Estimates, from a fitted model

ML-estimated bandgap [eV]
Li3SbS4 is 2.83
SrIn2Se4 is 2.38
TiCuO3 is 2.52
Cd0.04In0.95Te0.05As0.96 is 0.56
CsY0.95Dy0.05CdSe3 is 2.51
Cd0.98Al0.02O is 2.59
KHf2Zr6Bi3O21 is 3.60
RbDyZnSe3 is 2.49